gallium-germanium-sulfur glass (31 at.% Ga, 18 at.% Ge and 51 at.% S) by ML-r²SCAN+rVV10 (remark: a learned potential made the glass) → elastic modulus (E) 49 GPa
non-crystalline tungsten-iridium-phosphorus (72 at.% W, 15 at.% Ir and 13 at.% P) by ML-r²SCAN (remark: a learned potential made the glass; the modulus is about 15% above a fully relaxed glass's) → elastic modulus (E) 218 GPa